Estimated by a model fitted to DFT

3C-SiC (space group F-43m), W diffusing interstitially, q=0; surrogate r2SCAN; migration barrier 2.06 eV
wurtzite GaN (space group P63mc), complex of an Al-for-Ga substitution and an interstitial vanadium atom; ML-HSE06 (remark: shallow levels aren't counted); ε(2+/3+) − E_v 1.24 eV
anatase (TiO2), Y_Ti-K_i pair; ML-predicted HSE06; E_b (neutral defects, > 0 is attractive) 2.79 eV
HfSiO4 (space group I41/amd), Ga on Hf's site next to In on Si's site; ML-HSE06; E_b ((Ga_Hf-In_Si)^{-} from Ga_Hf^{-} + In_Si^{0}, > 0 is attractive) 0.81 eV
InGaZnO4 (space group P2/m), vacancy of In next to a vacancy of In, an ordered alloy; estimated HSE06; E_b (E_F = E_v + E_g/2, > 0 is attractive) 0.9 eV
monoclinic HfO2 (space group P21/c), Be on Hf's site next to Si on Hf's site; surrogate HSE06 (remark: shallow levels aren't counted); ε(+/2+) − E_v 0.4 eV
β-Ga2O3 (space group C2/m), Fe_Ga-Mo_Ga pair; ML-HSE06; E_b ((Fe_Ga-Mo_Ga)^{2+} from Fe_Ga^{0} + Mo_Ga^{2+}, > 0 is attractive) 0.09 eV
c-Si, As_Si-Mn_i pair; ML-HSE06; E_b ((As_Si-Mn_i)^{0} from As_Si^{+} + Mn_i^{0} + e⁻, > 0 is attractive) 0.36 eV
cubic Y2O3, C_Y-Si_Y pair; ML-estimated HSE06; E_b (n-type limit, E_F = E_c, > 0 is attractive) 1.14 eV
zircon-type ZrSiO4, Na_Si-K_i pair; surrogate HSE06; E_b ((Na_Si-K_i)^{2-} from Na_Si^{3-} + K_i^{+}, > 0 is attractive) 1.7 eV
bixbyite In2O3, Cl_O-F_i pair; ML-predicted HSE06; E_b ((Cl_O-F_i)^{+} from Cl_O^{+} + F_i^{0}, > 0 is attractive) 0.2 eV
rhombohedral AlLaO3 (space group R-3c), Sc_La-Ni_i pair; surrogate HSE06; E_b ((Sc_La-Ni_i)^{4+} from Sc_La^{0} + Ni_i^{4+}, > 0 is attractive) 1.11 eV
bixbyite Sc2O3, Ag_Sc-Be_Sc pair; ML-estimated HSE06; E_b ((Ag_Sc-Be_Sc)^{0} from Ag_Sc^{0} + Be_Sc^{0}, > 0 is attractive) 1.16 eV
zinc-blende Si0.5Ge0.5, V_Ge-Mn_i pair, an ordered alloy; estimated HSE06 (remark: shallow levels aren't counted); ε(0/+) − E_v 0.12 eV
antiferrodistortive TiSrO3, Ag_Ti-Si_Sr pair; ML-predicted HSE06; E_b ((Ag_Ti-Si_Sr)^{+} from Ag_Ti^{-} + Si_Sr^{2+}, > 0 is attractive) 0.72 eV
zinc-blende CdTe, Si_Cd-Te_i pair; ML-predicted HSE06; E_b (E_F = E_v + E_g/2, > 0 is attractive) 0.45 eV
zinc-blende ZnTe (space group F-43m), Ru diffusing interstitially, q=0; ML-r2SCAN; migration barrier 0.86 eV
fluorite CaF2, Hf_Ca-V_F pair; estimated HSE06; E_b (neutral defects, > 0 is attractive) 0.99 eV
α-Al2O3 (space group R-3c), Fe on Al's site next to S on O's site; ML-estimated HSE06; E_b ((Fe_Al-S_O)^{0} from Fe_Al^{0} + S_O^{0}, > 0 is attractive) 0.61 eV
diamond-cubic C (space group Fd-3m), migration of the Cu_C–V_C pair, q=-1; surrogate HSE06; migration barrier 8.43 eV
orthorhombic Si2N2O (space group Cmc21), Pt diffusing interstitially, q=+2; estimated r2SCAN; migration barrier 0.82 eV
wurtzite AlN, Hf_Al-Re_Al pair; surrogate HSE06 (remark: shallow levels aren't counted); ε(-/0) − E_v 4.84 eV
fcc Al (space group Fm-3m), migration of the Na_Al–V_Al pair; estimated r2SCAN; migration barrier 1.04 eV
β-Si3N4 (space group P63/m), migration of the C_N–V_N pair, q=+2; estimated HSE06; migration barrier 4.12 eV